- R3m RbIO3(11-20) on P3221 SiO2(10-10): ML-r²SCAN+rVV10 with HSE06 band edges valence offset (film less substrate) 2.15 eV
- rhombohedral NaYS2 (10-14) on top of cubic Xe (100): ML-r²SCAN+rVV10 with HSE06 band edges valence offset (film less substrate) 2.57 eV
- P-3m1 AgScSe2(10-10) on R3m BaTiO3(11-20), fit 2: ML-r²SCAN+rVV10 with HSE06 band edges valence offset (film less substrate) 2.91 eV
- orthorhombic Bi2SiO5 (110) on top of tetragonal Zn3P2 (001): ML-r²SCAN+rVV10 with HSE06 band edges valence offset (film less substrate) -3.03 eV
- α-B6O (01-12) on top of orthorhombic Rb2S3 (100): ML-r²SCAN+rVV10 with HSE06 band edges valence offset (film less substrate) -0.55 eV
- orthorhombic CoAsS (120) on top of cubic KCl (100): ML-r²SCAN+rVV10 with HSE06 band edges valence offset (film less substrate) 1.79 eV
- tetragonal BaTiO3 (100) on top of rhombohedral NaLuS2 (10-14): ML-r²SCAN+rVV10 with HSE06 band edges valence offset (film less substrate) -1.87 eV
- Fd-3m Co3O4(110) on F-43m InP(110): ML-r²SCAN+rVV10 with HSE06 band edges valence offset (film less substrate) -1.08 eV
- hexagonal MoSe2 (0001) on top of rhombohedral RbTbSe2 (0001): ML-r²SCAN+rVV10 with HSE06 band edges (remark: 4f levels left out) valence offset (film less substrate) -0.99 eV
- layered LiNbO2 (0001) on top of monoclinic BiVO4 (010): ML-r²SCAN+rVV10 with HSE06 band edges valence offset (film less substrate) 2.85 eV
- cubic ScNiBi (100) on top of tetragonal TmOI (001): ML-r²SCAN+rVV10 with HSE06 band edges (remark: 4f levels left out) valence offset (film less substrate) 3.61 eV
- cubic SrCl2 (110) on top of cubic BaS (100), coincidence cell 2: ML-r²SCAN+rVV10 with HSE06 band edges valence offset (film less substrate) -2.22 eV
- cubic MgS (100) on top of rock-salt MgO (100), coincidence cell 2: ML-r²SCAN+rVV10 with HSE06 band edges valence offset (film less substrate) 1.13 eV
- double perovskite Ca3WO6 (010) on top of cubic NaCl (110), coincidence cell 2: ML-r²SCAN+rVV10 with HSE06 band edges valence offset (film less substrate) 1.02 eV
- tetragonal AgInSe2 (110) on top of trigonal SiO2 (10-11), coincidence cell 2: ML-r²SCAN+rVV10 with HSE06 band edges valence offset (film less substrate) 3.47 eV
- cubic SrS (100) on top of α-CdP2 (100): ML-r²SCAN+rVV10 with HSE06 band edges valence offset (film less substrate) -1.23 eV